Q: What does ML-r2SCAN+rVV10 give for monolayer h-BN on Sn(101)?
A: The unrelaxed W_sep is 0.3 J/m^2.

Task: estimate the ML-r2SCAN+rVV10 result for 1L-MoS₂ on a VN(100) electrode.
Answer: unrelaxed W_sep 0.7 J/m^2

Q: What does ML-r2SCAN+rVV10 give for 1L-HfS₂ on a MoSi₂(110) electrode?
A: The unrelaxed W_sep is 0.8 J/m^2.

Q: What does ML-r2SCAN+rVV10 give for 1L-BiOCl on a Sn(100) electrode?
A: The unrelaxed W_sep is 0.3 J/m^2.

Q: What does ML-r2SCAN+rVV10 give for 1L-MoTe₂ on an Ag(100) electrode?
A: The unrelaxed W_sep is 0.8 J/m^2.

Q: What does ML-r2SCAN+rVV10 give for 1L-h-BN on a ZrSiSe electrode?
A: The unrelaxed W_sep is 0.3 J/m^2.

Task: estimate the ML-r2SCAN+rVV10 result for 1L-HfSe₂ on an Y(101̄0) electrode.
Answer: unrelaxed W_sep 2.1 J/m^2

Task: estimate the ML-r2SCAN+rVV10 result for 1L-GeSe on a V(110) electrode.
Answer: unrelaxed W_sep 4.9 J/m^2

Q: What does ML-r2SCAN+rVV10 give for 1L-PtS₂ on a Pd(111) electrode?
A: The unrelaxed W_sep is 1.8 J/m^2.

Q: What does ML-r2SCAN+rVV10 give for 1L-PdSe₂ on a Co(0001) electrode?
A: The unrelaxed W_sep is 3.0 J/m^2.

Task: estimate the ML-r2SCAN+rVV10 result for monolayer BiOI on Td-WTe2.
Answer: unrelaxed W_sep 0.2 J/m^2

Task: estimate the ML-r2SCAN+rVV10 result for monolayer WSi2N4 on Sc(0001).
Answer: unrelaxed W_sep 0.8 J/m^2